{"formula": "amorphous SiBaON (37 at.% Si, 2.4 at.% Ba, 29.1 at.% O and 31.5 at.% N)", "xc": "ML-r²SCAN+rVV10", "remark": "a learned potential made the glass", "E-modulus [GPa]": 144}
{"formula": "hafnium rhodium bismuth antimonide (Hf₃Rh₄Bi₂Sb₂)", "sg": "I-42m", "case": "(100) slab, from the bulk band edges", "xc": "ML-HSE06", "ionization energy [eV]": 4.26}
{"formula": "interface of In₀.₆₂₅Ga₀.₃₇₅As₀.₅₆₂₅P₀.₄₃₇₅ with In₀.₁₈₇₅Ga₀.₈₁₂₅As₀.₉₃₇₅Sb₀.₀₆₂₅, pseudomorphic on AlP(001)", "xc": "ML-HSE06 + spin-orbit coupling", "remark": "this method failed a lab check", "E_v(first layer) - E_v(second layer) [eV]": -0.24}
{"formula": "SrCd2Al2N4", "sg": "P4/m", "case": "(120) surface", "xc": "ML-r2SCAN", "specific surface energy [J m⁻²]": 1.19}
{"formula": "amorphous Te-Se-Sb (13 at.% Se and 6 at.% Sb, balance Te)", "xc": "ML-r²SCAN+D3", "remark": "a learned potential made the glass", "estimated E_g excluding tail states [eV]": 0.86}
{"formula": "CoBa₂TeO₆", "sg": "P2₁/c", "xc": "ML-r²SCAN+U", "E_form [eV atom⁻¹]": -2.22}
{"formula": "Na2CuMnF8", "sg": "C2/m", "xc": "ML-r²SCAN+U and HSE06", "electronic dielectric constant": 2.20}
{"formula": "amorphous Te-As-Se (26 at.% As and 9 at.% Se, balance Te)", "xc": "an ML model of a learned potential", "mass per unit volume [g/cc]": 5.43}